Estimates, from a fitted model

# ML-estimated band gap [electron volts]; ML-estimated bulk modulus [GPa]; ML-estimated melting point T_m [K]
CsYbMn3Ga6S14: 2.32 40 1396
P0.6Sb0.4 (No. 166): 1.04 45 988
Na4Al4Si5.7C13.3: 2.70 120 1664
RbMg0.99Mn0.01BO3: 5.42 58 1354
Ba3Sc2(PO4)4: 5.77 72 1737
Tl2SeBr6: 2.04 19 677
Cd3Sb1.8P0.2: 0.24 47 768
Mo0.3W0.7S1.44Se0.56: 1.87 56 1516
Ce0.9La0.1O1.915: 3.21 190 2692
DyCdAgO3: 2.75 110 1607
Cs2La2Si2Pd3Se11: 1.64 26 1265
LuTl2BiTe4: 0.48 35 1158
Te2Ti3Se6.9S0.1Br10: 1.46 15 591
Cs7Zr3Ag2PO13: 3.53 50 1296
AlInO3: 4.30 210 2206
SrV2WO8: 1.84 60 1519
RbSnS4: 2.35 19 811
GaAs0.96P0.04: 1.45 74 1410
CdInSbSe (No. 160): 0.65 48 1076
AgSb9Se7S7: 1.20 29 774
Ce0.9Ge0.1KS2: 2.33 41 1676
CsPb2Cl2.6Br2.4: 4.05 16 731
Ag2HgSe2 (No. 14): 0.84 53 918
GaP0.9Bi0.1: 1.59 80 1348